Surrogate-model predictions

ZrIr₃ (111) (Pm3̄m) on top of Pd₂Si (112̄1) (P6̄2m) | estimated r²SCAN+rVV10 | work of separation (WoS): 4.15 J/m²
MgB₂ (0001) (P6/mmm) on top of YCu₅ (101̄0) (P6/mmm) | estimated r²SCAN+rVV10 | work of separation (WoS): 3.99 J/m²
LaB₆ (111) (Pm3̄m) on top of YPt₃ (111) (Pm3̄m) | estimated r²SCAN+rVV10 | work of separation (WoS): 3.92 J/m²
SrTiO₃ (100) (Pm3̄m) on top of AlP (100) (F4̄3m) | estimated r²SCAN+rVV10 | work of separation (WoS): 1.87 J/m²
Ti₃SiC₂ (101̄2) (P6₃/mmc) on top of NiSi (111) (Pnma) | estimated r²SCAN+rVV10 | work of separation (WoS): 3.18 J/m²
V₂C (010) (Pbcn) on top of RbPrSe₂ (0001) (R3̄m) | estimated r²SCAN+rVV10 (remark: this method failed a lab check: work of separation) | work of separation (WoS): 0.48 J/m²
BaMg₂Sb₂ (0001) (P3̄m1) on top of AgLaOS (102) (P4/nmm) | estimated r²SCAN+rVV10 | work of separation (WoS): 1.04 J/m²
Ti₅Si₄ (101) (P4₁2₁2) on top of Mo₃Ga (100) (Pm3̄n) | estimated r²SCAN+rVV10 | work of separation (WoS): 4.41 J/m²
Pt (001) in contact with B-ended HfB₂ (0001) | estimated r²SCAN+rVV10 (remark: this method has passed no lab check, and failed one on pairs that react) | interfacial cleavage energy: 4.96 J/m²
Pnma PtGe(101) on R-3m Bi4Se3(0001) | estimated r²SCAN+rVV10 | work of separation (WoS): 1 J/m²
CdTe (110) (F4̄3m) on top of BN (100) (F4̄3m) | estimated r²SCAN+rVV10 | work of separation (WoS): 0.63 J/m²
P6/mmm HfB2(0001) on Pnma PtSi(101) | estimated r²SCAN+rVV10 | work of separation (WoS): 4.64 J/m²